| crystal | space group | case | method | remark | result |
|---|---|---|---|---|---|
| Hg$_6$I$_{15}$KLi$_2$ | C2/m | - | ML-HSE06 | - | predicted E$_g$ 2.56 eV |
| Co$_3$S$_4$Tc | Pban | - | ML-HSE06 | - | predicted E$_g$ 1.09 eV |
| InAs with an a-Mg$_2$Al$_2$O$_5$ overlayer | - | - | ML-r2SCAN with hybrid band edges | a learned potential made the glass; this method failed a lab check | barrier height for electrons going from InAs to Mg$_2$Al$_2$O$_5$ 3.25 eV |
| In0.3125Al0.6875As/In0.3125Al0.375Ga0.3125As on InP(001) | - | - | ML-HSE06+SOC | this method failed a lab check | barrier height for electrons going from In$_{0.3125}$Al$_{0.6875}$As to In$_{0.3125}$Al$_{0.375}$Ga$_{0.3125}$As -0.37 eV |
| PbS$_6$Sr$_5$ | C2/m | - | ML-r2SCAN+rVV10 | without LO-TO splitting | ω$_{max}$(Γ) 243 cm⁻¹ |
| icosahedral boron arsenide (AsB$_6$) | - | O replacing As, in the growth that favours it most | ML-r2SCAN with HSE06 band edges | further charges may be stable | ΔH$_f$ (E$_F$ = E$_{VBM}$ + E$_g$/2) 4.03 eV |
| Be$_2$N$_2$Ti | P$\bar{3}$m1 | - | ML-r2SCAN | - | bulk modulus B 249 GPa |
| Mo$_2$Si | Pnma | - | ML-LDA | - | bulk modulus B 267 GPa |
| Al$_8$Mn$_2$Pt$_5$Ti$_3$ | P4/mmm | - | ML-r2SCAN | - | predicted E$_g$ 0.00 eV |
| Ag$_8$AlAs$_2$ | P$\bar{1}$ | - | ML-r2SCAN | - | plasma frequency ω$_p$ 4.18 eV |
| O$_4$SrU | R$\bar{3}$m | - | ML-r2SCAN+U | - | E$_f$ -3.46 eV per atom |
| AlF$_5$HORb$_2$(10$\bar{1}$) surface | P2 | - | ML-r2SCAN+rVV10 | - | surface formation energy 0.38 J/m² |
| V2IrC | R3m | - | ML-r2SCAN | - | G 156 GPa |
| Ba$_2$NdO$_6$Sb | R$\bar{3}$ | - | ML-HSEsol | 4f levels left out | predicted E$_g$ 5.83 eV |
| GaHfO2(O2) | Pnma | O vacancy | ML-r2SCAN with HSE06 band edges | further charges may be stable | E(0/-) - E$_{VBM}$ 2.28 eV |
| AgCuLa$_2$(001) surface | Amm2 | - | ML-r2SCAN | - | WF 2.59 eV |